Machine-learning estimates, not calculations

| Compound | Method | Remark | Interfacial work of separation [J m⁻²] |
|---|---|---|---|
| Au (001) bonded to Si-terminated A15-structured V3Si (111) | ML-predicted r2SCAN+rVV10 | this method has passed no lab check, and failed one on pairs that react | 3.25 |
| F-43m BN (111)B/P6_3/mmc BaAgP (0001) | ML-predicted r2SCAN+rVV10 | - | 1.38 |
| Cmcm ZrSi2 (021)/Pnma Co2Si (101) | ML-predicted r2SCAN+rVV10 | - | 4.32 |
| Pm-3m NbIr3 (100)/P6_3/mmc Cr2AlC (0001) | ML-predicted r2SCAN+rVV10 | - | 5.92 |
| P6/mmm NdGa2 (10-11)/R-3m Ti5Al2C3 (0001) | ML-predicted r2SCAN+rVV10 | - | 3.11 |
| Pmmn Cu3Al (100)/P4_2/mnm TaO2 (100) | ML-predicted r2SCAN+rVV10 | - | 1.21 |
| Pna2_1 BiInO3 (010)/C2/m BiSe2 (100) | ML-predicted r2SCAN+rVV10 | - | 1.07 |
| Ta (110) bonded to sinoite-structured Si2N2O (110) | ML-predicted r2SCAN+rVV10 | this method failed its lab check | 2.64 |
| P6_3/mmc Ti3Al (0001)/Im-3m W (111) | ML-predicted r2SCAN+rVV10 | - | 4.79 |
| Pm-3m ScPd3 (110)/F-43m BP (110) | ML-predicted r2SCAN+rVV10 | this method failed a lab check: work of separation | 2.67 |
| Pm-3m HoHg (110)/I4/mmm In (101) | ML-predicted r2SCAN+rVV10 | - | 1.69 |
| Cmcm AgCuS (010)/Fd-3m ZnAl2O4 (110) | ML-predicted r2SCAN+rVV10 | - | 0.77 |
| CuPd (110) bonded to rock salt-structured HfN (001) | ML-predicted r2SCAN+rVV10 | this method has passed no lab check, and failed one on pairs that react | 3.38 |
| P6_3/mmc Cr2AlC (10-10)/I-4 Ni3P (110) | ML-predicted r2SCAN+rVV10 | - | 2.16 |
| Fm-3m Rh (111)/C2/c Pd5B2 (201) | ML-predicted r2SCAN+rVV10 | - | 3.78 |
| Fm-3m ThN (110)/I-4 Cu2ZnSnS4 (100) | ML-predicted r2SCAN+rVV10 | this method failed a lab check: work of separation | 2.07 |